Surrogate-model predictions

* θ-Al2O3, +2 state of mobile interstitial Ru: surrogate r2SCAN migration energy 1.4 eV
* ZrO2, Co(i) in the +2 charge state, monoclinic: estimated r2SCAN hopping barrier for long-range diffusion 3.14 eV